Neural-network predictions for possibly hypothetical materials (not calculations):

When GeGaOx glass (Ge:Ga = 84:16) is calculated with ML-r²SCAN+rVV10 (remark: a learned potential made the glass), the Young's modulus of elasticity is 46 GPa. We ran ML-r²SCAN+rVV10 on Ta0.61B0.39Ox glass (remark: a learned potential made the glass) and found that its Young's modulus of elasticity is 74 GPa. When Ta–Si–P glass (4 at.% Ta, 65 at.% Si and 31 at.% P) is calculated with ML-r2SCAN meta-GGA (remark: a learned potential made the glass; the modulus is about 15% above a fully relaxed glass's), the Young's modulus of elasticity is 87 GPa. We ran ML-r²SCAN+rVV10 on Sr0.59La0.41Ox glass (remark: a learned potential made the glass) and found that its Young's modulus of elasticity is 57 GPa. When lanthanum scandium hafnium oxynitride glass (La0.47Sc0.28Hf0.25O0.65N0.65) is calculated with ML-r²SCAN+rVV10 (remark: a learned potential made the glass), the Young's modulus of elasticity is 99 GPa. We ran ML-r²SCAN+rVV10 on amorphous C43Si36H21 at 2.788 g/cm³ (remark: a learned potential made the glass) and found that its Young's modulus of elasticity is 284 GPa. When Ba–C–O–H glass (55 at.% Ba, 28 at.% C, 5 at.% O and 12 at.% H, mass density 2.171 g cm⁻³) is calculated with ML-r²SCAN+rVV10 (remark: a learned potential made the glass), the Young's modulus of elasticity is 29 GPa. We ran ML-r²SCAN+rVV10 on amorphous Ta85Nb15 oxide (remark: a learned potential made the glass) and found that its Young's modulus of elasticity is 88 GPa. When glassy Fe–Co–B (49 at.% Fe, 20 at.% Co and 31 at.% B) is calculated with ML-r2SCAN meta-GGA (remark: a learned potential made the glass; the modulus is about 15% above a fully relaxed glass's), the Young's modulus of elasticity is 205 GPa. When amorphous S31P25Se44 is calculated with ML-r²SCAN+rVV10 (remark: a learned potential made the glass), the Young's modulus of elasticity is 13 GPa. We ran ML-r²SCAN+rVV10 on Hf0.41Zr0.3Sr0.17Al0.12Ox glass (remark: a learned potential made the glass) and found that its Young's modulus of elasticity is 120 GPa. We ran ML-r²SCAN+rVV10 on amorphous Ti0.71Si0.29OxNy (N/(N+O) = 0.43) (remark: a learned potential made the glass) and found that its Young's modulus of elasticity is 148 GPa. When Nb0.4Hf0.32La0.16Ti0.12Ox glass is calculated with ML-r²SCAN+rVV10 (remark: a learned potential made the glass), the Young's modulus of elasticity is 99 GPa. We ran ML-r²SCAN+rVV10 on B0.65Ba0.25Si0.1Ox glass (remark: a learned potential made the glass) and found that its Young's modulus of elasticity is 43 GPa. We ran ML-r2SCAN meta-GGA on glassy Fe–Co–Ge (54 at.% Fe, 38 at.% Co and 8 at.% Ge) (remark: a learned potential made the glass; the modulus is about 15% above a fully relaxed glass's) and found that its Young's modulus of elasticity is 150 GPa. We ran ML-r²SCAN+rVV10 on amorphous Ge42Te49S9 (remark: a learned potential made the glass) and found that its Young's modulus of elasticity is 26 GPa.